Estimates, from a fitted model

Columns: ML-estimated Vickers hardness [GPa]; ML-estimated shear modulus [GPa]
BaDyCuSe3 is 2.25, 26.9
Fe0.82Co0.25Te is 2.27, 20.8
NbSi is 13.2, 114
CNNi3 is 7.7, 69
ErCuS3Pb is 1.92, 29.5
Sm2PdO4 is 8.4, 67
Cr1.8Lu0.2O3 is 21.2, 114
Co1.62Cr0.38FeGe is 6.1, 77